Machine-learning estimates, not calculations

BaWO4(112) [I4_1/a] with a FePt(001) [P4/mmm] overlayer | ML-estimated r2SCAN+rVV10 (remark: this method failed a lab check: work of separation) | work of separation (WoS) 0.99 J/m2
MgTe2(110) [Pa-3] with a TiAl(110) [P4/mmm] overlayer | ML-estimated r2SCAN+rVV10 (remark: this method failed a lab check: work of separation) | work of separation (WoS) 1.84 J/m2
ZnGa2O4(100) [Fd-3m] with a Ti2C(100) [Fd-3m] overlayer | ML-estimated r2SCAN+rVV10 (remark: this method failed a lab check: work of separation) | work of separation (WoS) 3.53 J/m2
TiH2(101) [I4/mmm] with a WC(10-11) [P-6m2] overlayer | ML-estimated r2SCAN+rVV10 | work of separation (WoS) 3.73 J/m2